Machine-learning estimates for materials that may not exist (not first-principles results).

Calculations on La2TiO5 [Pnma] with ML-r2SCANh yield a static permittivity of 24.

Calculations on MoFeNaO5 [C2/c, #15] with ML-r2SCAN and HSE06 yield a static permittivity of 21.

Calculations on SrLaCrTiO6 [Cm] with ML-r2SCAN, with HSE06's ε∞ yield a static permittivity of 35.

With ML-r2SCAN and r2SCAN+rVV10, we obtain for InAgI2 [C2/m, #12] a static permittivity of 23.

Calculations on RuTlCs2F6 [Fm-3m, #225] with ML-r2SCAN yield a static permittivity of 10.

With ML-r2SCAN+U and PBEsol+U, we obtain for Ru2NiSr3O9 [P63/mmc, #194] a static permittivity of 25.

Calculations on Ag6Ga2MgTe4S3 [R3m, #160] with ML-r2SCAN and r2SCAN+rVV10 yield a static permittivity of 11.

With ML-r2SCAN, we obtain for W3Zn2S8 [P63mc, #186] a static permittivity of 11.

Calculations on CoCa2SbO6 [P21/c, #14] with ML-r2SCAN+U and HSE06 yield a static permittivity of 19.

Calculations on SnCdOSe [Pnma, #62] with ML-r2SCAN and r2SCAN+rVV10 yield a static permittivity of 20.

Calculations on ZrHf2S6 [I41/amd, #141] with ML-r2SCAN0 yield a static permittivity of 23.

With ML-r2SCAN, we obtain for NaGe3N4 [Cm, #8] a static permittivity of 10.

With ML-r2SCAN, we obtain for SnRb4O3 [Cc, #9] a static permittivity of 9.

Calculations on Ca2SrSi2O7 [Pma2] with ML-r2SCAN yield a static permittivity of 10.

With ML-r2SCAN, we obtain for Re2CuYO8 [P-1, #2] a static permittivity of 16.

With ML-r2SCAN and HSE06, we obtain for ZrCu3LiSe4 [P-43m, #215] a static permittivity of 7.

With ML-r2SCAN and HSE06, we obtain for MoCu2O5 [C2/m, #12] a static permittivity of 9.

Calculations on Y2TeO6 [P21/c, #14] with ML-r2SCAN yield a static permittivity of 12.

With ML-r2SCAN and HSE06, we obtain for Mn2Sr2OTe2F2 [I4/mmm, #139] a static permittivity of 19.

Calculations on V2In2O7 [Cm, #8] with ML-r2SCAN+U and HSE06 yield a static permittivity of 28.

With ML-r2SCAN, we obtain for Nd2Ge2O7 [P21/c, #14] a static permittivity of 12.

Calculations on Rb2Tl2HgMn5Te8 [Pba2] with ML-r2SCAN yield a static permittivity of 15.

Calculations on ZnGa2GeAsP3 [P212121] with ML-r2SCAN yield a static permittivity of 12.

With ML-r2SCAN, we obtain for SrGeBi3O3F9 [R-3m] a static permittivity of 29.